Estimated by a model fitted to DFT

Formula & Functional & Remark & Result \\
\hline
rhombohedral KYS$_{2}$(0001)/hexagonal BaAgP(0001) & ML-r2SCAN+rVV10 & - & work of separation per unit area 1.27 J m-2 \\
cubic ScAl$_{3}$(100)/monoclinic MoO$_{2}$(010) & ML-r2SCAN+rVV10 & - & work of separation per unit area 2.58 J m-2 \\
cubic LaMg3(100) grown on rhombohedral BaSnF6(10-10) & ML-r2SCAN+rVV10 & this method failed a lab check: work of separation & work of separation per unit area 2.16 J m-2 \\
A15 Nb$_{3}$Au(100)/fcc Rh(100) & ML-r2SCAN+rVV10 & - & work of separation per unit area 5.57 J m-2 \\
Cmce Ba2PdF6(100) on I4/mmm BaO2(001) & ML-r2SCAN+rVV10 & - & work of separation per unit area 0.64 J m-2 \\
Fm-3m Al(111) on Fm-3m Fe3Si(100) & ML-r2SCAN+rVV10 & - & work of separation per unit area 3.64 J m-2 \\
Pm-3m Ba3SnO(100) on F-43m AlP(100) & ML-r2SCAN+rVV10 & this method failed a lab check: work of separation & work of separation per unit area 2.13 J m-2 \\
W(110) bonded to SnO2-terminated cubic perovskite-structured BaSnO$_{3}$(001) & ML-r2SCAN+rVV10 & this method failed a lab check: a work of adhesion's change between two substrates & interface separation energy 2.64 J m-2 \\
rutile IrO$_{2}$(110)/β-Zr$_{2}$N$_{2}$S(0001) & ML-r2SCAN+rVV10 & this method failed a lab check: work of separation & work of separation per unit area 1.55 J m-2 \\
Pm-3n V3Si(111) on R-3m Sr2NI(0001) & ML-r2SCAN+rVV10 & this method failed a lab check: work of separation & work of separation per unit area 0.78 J m-2 \\
Im-3m K(111) on Pm-3n Nb3Pt(111) & ML-r2SCAN+rVV10 & - & work of separation per unit area 1.21 J m-2 \\
Pb(111) bonded to rock salt-structured BaO(110) & ML-r2SCAN+rVV10 & this method failed a lab check: a work of adhesion's change between two substrates & interface separation energy 0.84 J m-2 \\